Estimated by a model fitted to DFT

| formula | method | work of separation [J/m²] |
|---|---|---|
| SrTe (100) [Fm$\bar{3}$m] on a Xe (110) [Fm$\bar{3}$m] substrate | ML-predicted r²SCAN+rVV10 | 0.1 |